These calculated values have been blurred a little, so none is exact

α-quartz SiO2, single S atom replacing O as a nearest neighbour of C on the Si sublattice | approximate HSE06 (remark: C_Si–S_O can rearrange into a lower defect; the host may rearrange around C_Si–S_O(+2)) | binding energy associated with C_Si(+1) + S_O(+1) → C_Si–S_O(+2) 1.88 eV
β-Si3N4, O interstitial beside a Si vacancy | approximate HSE06 (remark: v_Si–O_i(-4) may not be converged; v_Si–O_i can rearrange into a lower defect; v_Si can rearrange into a lower defect; the host may rearrange around O_i(-2)) | charge-conserving binding energy for v_Si(-2) + O_i(-2) → v_Si–O_i(-4) 0.45 eV
tetragonal SrTiO3 (I4/mcm), Mg occupying one Ti site directly beside La at a site normally held by Sr | approximate HSE06 (remark: sensitive to the host's soft mode; the perfect host can distort, which the reference lacks; the host may rearrange around Mg_Ti(0)) | binding energy (positive if they attract) (between neutral defects) 2.21 eV
β-Ga2O3, complex of a silicon atom occupying a gallium site and a V_Ga vacancy | approximate HSE06 (remark: Si_Ga–v_Ga can rearrange into a lower defect; v_Ga can rearrange into a lower defect) | binding energy (attraction positive) for Si_Ga(+1) + v_Ga(-3) → Si_Ga–v_Ga(-2) 1.3 eV